Learned estimates of DFT results for possibly hypothetical materials (not simulated directly):

ML-HSE06 gives Ag2UTeO7 (space group Ama2) a reflectivity below the band gap of 0.123.
ML-r²SCAN gives As$_2$BaCu (space group Cmcm) a K/μ of 2.07.